Estimates for ideal, clean interfaces

Crystal & Theory & Remark & Work of separation [J/m²] \\
\hline
P63/mmc Os(0001) on Pm-3m TiIr3(111) & ML-estimated r²SCAN+rVV10 & - & 6.53 \\
lead telluride (110) on a silver metasilicate (010) substrate & ML-estimated r²SCAN+rVV10 & - & 0.97 \\
I-43d Y2C3(110) on Fm-3m AcH2(111) & ML-estimated r²SCAN+rVV10 & - & 1.45 \\
tantalum carbide (100) on an arsenic(0001) substrate & ML-estimated r²SCAN+rVV10 & - & 0.99 \\
yttrium borate (100) on a HgCdTe2(112) [zincblende (110)] substrate & ML-estimated r²SCAN+rVV10 & - & 0.68 \\
P4/nmm CuMnAs(100) on P63/mmc Hf(10-10) & ML-estimated r²SCAN+rVV10 & - & 3.24 \\
P-3m1 TiTe2(0001) on I4/mmm Sr4As2O(101) & ML-estimated r²SCAN+rVV10 & this method failed a lab check: work of separation & 0.63 \\
zirconium disilicide (001) on a cubic lanthanum(111) substrate & ML-estimated r²SCAN+rVV10 & - & 2.65 \\
magnesium iodide (0001) on a terbium nitride (100) substrate & ML-estimated r²SCAN+rVV10 & - & 0.26 \\
Fm-3m Al(100) on P-6m2 NbN(10-11) & ML-estimated r²SCAN+rVV10 & - & 3.26 \\
Zr5Al3C(10-10) on a silver indium sulfide (110) substrate & ML-estimated r²SCAN+rVV10 & this method failed a lab check: work of separation & 2.29 \\
MgAu(111) on a Ti5Al2C3(0001) substrate & ML-estimated r²SCAN+rVV10 & - & 3.13 \\
yttrium dodecaboride (110) on a LaZn(110) substrate & ML-estimated r²SCAN+rVV10 & - & 3.56 \\
Pb(111) on Ta-ended TaN(10−12) (tungsten carbide structure) & ML-estimated r²SCAN+rVV10 & this method has passed no lab check, and failed one on pairs that react & 2.49 \\
P63/mmc Ti3AlC2(0001) on P-3m1 MgO2H2(0001) & ML-estimated r²SCAN+rVV10 & this method failed a lab check: work of separation & 0.9 \\
strontium selenide (100) on a lithium orthotantalate (001) substrate & ML-estimated r²SCAN+rVV10 & - & 0.78 \\